Crystal & Space group & Case & Method & Result \\
\hline
BeSnP2 & I-42d & Be migration by the vacancy mechanism, charge: 3, path: the easiest & ML-r²SCAN+rVV10 on a learned potential's paths & migration barrier Em 2.20 eV \\
SrInO2 & C2/m & - & ML-PBE0 & static dielectric constant ε0 12.3 \\